Machine-learning estimates for possibly hypothetical materials (not calculations)

compound  theory  remark  conduction band offset E_c(second layer) − E_c(first layer) [eV]
β-Al0.5In0.25Ga1.25O3/β-Al0.75Ga1.25O3 on β-AlIn0.5Ga0.5O3(001)  an ML model of a dielectric-dependent hybrid + SOC  this method failed a lab check  0.4
Ba0.5Ca0.5Hf0.25Ti0.75O3/LaGaO3 heterojunction, pseudomorphic on YSc0.25In0.75O3(001)  an ML model of a dielectric-dependent hybrid + SOC  this method failed a lab check  1.8
β-In0.25Ga1.75O3/β-AlIn0.25Ga0.75O3 heterojunction, pseudomorphic on β-Al0.5In0.25Ga1.25O3(−201)  an ML model of a dielectric-dependent hybrid + SOC  this method failed a lab check  0.6
β-AlIn0.25Ga0.75O3/β-Al1.5In0.5O3 heterojunction, pseudomorphic on β-Ga2O3(010)  an ML model of a dielectric-dependent hybrid + SOC  this method failed a lab check  0.2
PbTiO3/LaSc0.75Y0.25O3 on AgNbO3(001)  an ML model of a dielectric-dependent hybrid + SOC  this method failed a lab check  3.0
PbSnS3/Ba0.5Pb0.5Hf0.75Ti0.25O3 heterojunction, pseudomorphic on PbHf0.75Ti0.25O3(001)  an ML model of a dielectric-dependent hybrid + SOC  this method failed a lab check  1.1
LaAl0.25Sc0.75O3/K0.5Na0.5SbO3 heterojunction, pseudomorphic on PbSnO3(001)  an ML model of a dielectric-dependent hybrid + SOC  this method failed a lab check  -4.0
LaAl0.25Sc0.75O3/BaTiO3 heterojunction, pseudomorphic on KNbO3(001)  an ML model of a dielectric-dependent hybrid + SOC  this method failed a lab check  -2.9
PbGeO3/LaAlO3 heterojunction, pseudomorphic on KTaO3(001)  an ML model of a dielectric-dependent hybrid + SOC  this method failed a lab check  3.6
β-Al1.25In0.5Ga0.25O3/β-Al0.25In0.25Ga1.5O3 heterojunction, pseudomorphic on β-Al1.25In0.5Ga0.25O3(−201)  an ML model of a dielectric-dependent hybrid + SOC  this method failed a lab check  -0.5
Ba0.5Sr0.5TiO3/KTaO3 heterojunction, pseudomorphic on PbZrO3(001)  an ML model of a dielectric-dependent hybrid + SOC  this method failed a lab check  0.2
LaYO3/Ba0.5Sr0.5ZrO3 on PbZrO3(001)  an ML model of a dielectric-dependent hybrid + SOC  this method failed a lab check  -1.8
SrSnO3/LaAl0.5Sc0.5O3 heterojunction, pseudomorphic on KTaO3(001)  an ML model of a dielectric-dependent hybrid + SOC  this method failed a lab check  2.5
BaHf0.5Ti0.5O3/SrHf0.75Ti0.25O3 heterojunction, pseudomorphic on CaSnO3(001)  an ML model of a dielectric-dependent hybrid + SOC  this method failed a lab check  0.4
β-Al0.5In0.25Ga1.25O3/β-Al0.75Ga1.25O3 heterojunction, pseudomorphic on β-Al0.25Ga1.75O3(001)  an ML model of a dielectric-dependent hybrid + SOC  this method failed a lab check  0.5
β-Al0.5In0.25Ga1.25O3/β-Al1.5Ga0.5O3 on β-Al0.25Ga1.75O3(−201)  an ML model of a dielectric-dependent hybrid + SOC  this method failed a lab check  1.0
β-Al1.5In0.5O3/β-AlIn0.25Ga0.75O3 heterojunction, pseudomorphic on β-AlGaO3(010)  an ML model of a dielectric-dependent hybrid + SOC  this method failed a lab check  -0.2
β-Al0.75In0.5Ga0.75O3/β-Al1.5In0.25Ga0.25O3 heterojunction, pseudomorphic on β-Al0.5In0.25Ga1.25O3(−201)  an ML model of a dielectric-dependent hybrid + SOC  this method failed a lab check  0.7
PbSnO3/Ba0.5Pb0.5HfO3 on PbHfO3(001)  an ML model of a dielectric-dependent hybrid + SOC  this method failed a lab check  1.4
CaSnO3/K0.5Ag0.5NbO3 heterojunction, pseudomorphic on SrTi0.75Ge0.25O3(001)  an ML model of a dielectric-dependent hybrid + SOC  this method failed a lab check  -1.4
PbZrO3/Sr0.5Pb0.5ZrO3 heterojunction, pseudomorphic on LaScO3(001)  an ML model of a dielectric-dependent hybrid + SOC  this method failed a lab check  0.8
β-Al0.75In0.5Ga0.75O3/β-AlGaO3 heterojunction, pseudomorphic on β-Al0.75Ga1.25O3(−201)  an ML model of a dielectric-dependent hybrid + SOC  this method failed a lab check  0.8
NaSbO3/PbZr0.25Ge0.75O3 heterojunction, pseudomorphic on LaAl0.25Sc0.75O3(001)  an ML model of a dielectric-dependent hybrid + SOC  this method failed a lab check  1.6
β-Al1.25In0.25Ga0.5O3/β-Al0.25Ga1.75O3 on β-Al0.5Ga1.5O3(−201)  an ML model of a dielectric-dependent hybrid + SOC  this method failed a lab check  -0.6